Estimates from a network trained on simulations for real and hypothetical materials (not simulated directly):

At the ML-r²SCAN level, Y2Pt8P in Amm2 shows a bulk modulus of 188 GPa.